# Properties predicted by machine learning for materials that may not exist

[ML-r2SCAN+rVV10] NbGa31Sb8As24 [R3m]: mean electron effective mass = 0.12 m_e
[ML-r2SCAN+rVV10] tetragonal Ta2Si(211)/cubic BeTe(110) stack (remark: this method failed a lab check): work of separation = 1.5 J/m²
[ML-DFT (r2SCAN)] O9Ru2Sr3Zn [No. 14]: hole mass = 5 m_e
[ML-r2SCAN+rVV10] melt-quenched amorphous Se-Hf-Ag (35 at.% Hf and 11 at.% Ag, balance Se) (remark: a learned potential made the glass): Young's modulus = 59 GPa
[ML-DFT (r2SCAN)] Cs2O6TeW [No. 198], (201) facet: surface energy = 0.3 J/m2
[ML-r2SCAN+rVV10] melt-quenched amorphous hafnium calcium aluminum oxide (Ca/(Hf+Ca+Al) = 0.29, Al/(Hf+Ca+Al) = 0.04) (remark: a learned potential made the glass): density = 7.5 g/cm³
[ML-HSE06+SOC] Ga0.375In0.625P/GaSb0.1875As0.8125, coherently strained to (001)-oriented GaAs (remark: this method failed a lab check): hole barrier from the first layer into the second = -0.7 eV
[ML-DFT (r2SCAN)] HfNiS9V2Y7 [No. 83], neutral S vacancy (Vac(S)), S-rich: formation energy = 4.8 eV
[ML-r2SCAN+U] CdSb2O6 [P321]: hole mass = 6 m_e
[ML-DFT (r2SCAN)] Hg7O3Cl2 [Pbcm]: mean electron effective mass = 0.5 m_e
[ML-DFT (r2SCAN)] Cr4F15Hg6Ni4Se6 [No. 15] (remark: without LO-TO splitting): highest zone-center phonon frequency = 510 cm-1
[ML-DFT (r2SCAN)] NdOS [No. 64], (010) facet: surface energy = 0.9 J/m2